Estimated by a model fitted to DFT

monoclinic HfO2, first-neighbour pair formed by La on the Hf sublattice and an extra N atom between lattice sites | estimated HSE06 (remark: shallow levels aren't counted) | +2/+1 charge-state transition energy above the VBM 1.24 eV